Predictions of a model fitted to DFT for real and hypothetical materials (not simulated directly)

[ML-DFT (r2SCAN)] Ca1 Ir3 Ru1 Y1 (P63/mmc, No. 194): permittivity at 633 nm (ε2) = 30.8
[ML-r2SCAN+U] Nd1 Ni7 O13 Sr1 (C2/m, No. 12): permittivity at 633 nm (ε2) = 5.1
[ML-DFT (r2SCAN)] Al2 Hf2 Nb1 Ni1 Sc2 (P4mm, No. 99): permittivity at 633 nm (ε2) = 21.8
[ML-DFT (r2SCAN)] Re1 Ta3 (Fm-3m, No. 225): permittivity at 633 nm (ε2) = 18.7
[ML-DFT (r2SCAN)] La2Rh5CuSi2 (P4/mbm): permittivity at 633 nm (ε2) = 20.4
[ML-r2SCAN+rVV10] Ba2 Zn1 (I4/mmm, No. 139): permittivity at 633 nm (ε2) = 9.7
[ML-DFT (r2SCAN)] As2 Fe2 Ra1 (I4/mmm, No. 139): permittivity at 633 nm (ε2) = 16.2
[ML-DFT (r2SCAN)] Ru3Zn (Cmmm): permittivity at 633 nm (ε2) = 41.1
[ML-DFT (r2SCAN)] Ga3Ge2 (Cmcm): permittivity at 633 nm (ε2) = 40.1
[ML-DFT (r2SCAN)] Au6 Li4 Rh1 Si6 (Im-3m, No. 229): permittivity at 633 nm (ε2) = 19.6
[ML-DFT (r2SCAN)] Nb9ZnCr2P6S3 (C2/m): permittivity at 633 nm (ε2) = 21.1
[ML-DFT (r2SCAN)] BaLa6Mg8Al9Zn2 (R-3m): permittivity at 633 nm (ε2) = 27.8
[ML-DFT (r2SCAN)] O1 Sc1 Zn1 (P-62m, No. 189): permittivity at 633 nm (ε2) = 12.6
[ML-DFT (r2SCAN)] B1 Ge2 W6 (Cmcm, No. 63): permittivity at 633 nm (ε2) = 25.8
[ML-DFT (r2SCAN)] Ag1 Li1 N1 Sb2 (P4/mmm, No. 123): permittivity at 633 nm (ε2) = 11.1
[ML-DFT (r2SCAN)] Cu2 Ho1 Ir3 (P6/mmm, No. 191): permittivity at 633 nm (ε2) = 28.6